Values estimated by a neural network (not calculations)

With ML-r2SCAN meta-GGA, we obtain for the arsenic–oxygen anti-site defect pair in O₃As₇ in Im-3m (charge: 0) a formation energy of a close antisite pair of 1.99 eV. Calculations on the plutonium–phosphorus anti-site defect pair in PuP₂ in Cmce (charge: 0) with ML-r2SCAN+rVV10 yield a formation energy of a close antisite pair of 4.34 eV. With ML-r2SCAN meta-GGA, we obtain for the gold–ruthenium anti-site defect pair in Y₂RuAu in P4/mmm (charge: 0) a formation energy of a close antisite pair of 0.59 eV. Calculations on the zirconium–nickel anti-site defect pair in ZrNiP in P6₃/mmc (charge: 0) with ML-r2SCAN meta-GGA yield a formation energy of a close antisite pair of 5.05 eV.